Estimates, from a fitted model

Columns: ML-estimated Debye characteristic temperature [kelvin]; ML-estimated bulk modulus [GPa]; ML-estimated thermal conductivity [W/(m K)]; ML-estimated heat of formation [eV per atom]
Zr0.06Ta0.94: 261 195 34.6 -0.03
AlGe0.86S1.14: 303 34.5 7.3 -0.88
Re3Si: 318 327 13.7 -0.16
Rh3Se4: 276 104 2.31 -0.44
Cr1.88Mo0.12C: 674 264 8.0 -0.16
NbSmHf: 183 75 10.5 -0.04
Pt(SnS2)2: 248 65 2.69 -0.57
ZrP0.8As0.78Se0.39: 392 120 5.6 -1.15